ZrGaSbO6 in C2/c by ML-r²SCAN+U → estimated least direct gap slope with log volume -6.48 eV